Output of a DFT surrogate for materials that may not exist (not simulated directly):

Compound; Functional; Remark; Young's modulus E [GPa]
amorphous Ti58La25Al17 oxide; ML-r²SCAN+rVV10; a learned potential made the glass; 110
amorphous Ge18Cr25Te57; ML-r²SCAN+rVV10; a learned potential made the glass; 29.7
a-ZnO–In2O3–SiO2 (73.4 mol% ZnO, 18.3 mol% In2O3, 8.3 mol% SiO2); ML-r²SCAN+rVV10; a learned potential made the glass; 96
a-La2O3–HfO2–ZrO2–TeO2 (57.5 mol% La2O3, 33.1 mol% HfO2, 4.7 mol% ZrO2, 4.7 mol% TeO2); ML-r²SCAN+rVV10; a learned potential made the glass; 88
a-Ta2O5–La2O3 (71 mol% Ta2O5, 29 mol% La2O3); ML-r²SCAN+rVV10; a learned potential made the glass; 85
a-Mg24B76 (at.%, ρ = 2.618 g/cm³); ML-r²SCAN+rVV10; a learned potential made the glass; 257
a-HfO2–In2O3–Ta2O5 (66.7 mol% HfO2, 22.7 mol% In2O3, 10.7 mol% Ta2O5); ML-r²SCAN+rVV10; a learned potential made the glass; 125
a-Ta2O5–MgO (46 mol% Ta2O5, 54 mol% MgO); ML-r²SCAN+rVV10; a learned potential made the glass; 105
a-Sb29Te18Se39S14 (at.%); ML-r²SCAN+rVV10; a learned potential made the glass; 19.8
a-Y2O3–ZrO2–SiO2 (22.7 mol% Y2O3, 40.5 mol% ZrO2, 36.8 mol% SiO2); ML-r²SCAN+rVV10; a learned potential made the glass; 108
a-Ga2O3–SiO2 (78.6 mol% Ga2O3, 21.4 mol% SiO2); ML-r²SCAN+rVV10; a learned potential made the glass; 107
a-Hf0.54Ti0.46O1.17N0.55; ML-r²SCAN+rVV10; a learned potential made the glass; 157
a-Ta2O5–Sc2O3–In2O3 (75 mol% Ta2O5, 22 mol% Sc2O3, 3 mol% In2O3); ML-r²SCAN+rVV10; a learned potential made the glass; 100
a-La2O3–TiO2–SiO2–HfO2 (24.2 mol% La2O3, 37.3 mol% TiO2, 29.8 mol% SiO2, 8.7 mol% HfO2); ML-r²SCAN+rVV10; a learned potential made the glass; 89
a-P0.51La0.49O0.86N0.76; ML-r²SCAN+rVV10; a learned potential made the glass; 86
amorphous P69Al16Si15 oxide; ML-r²SCAN+rVV10; a learned potential made the glass; 56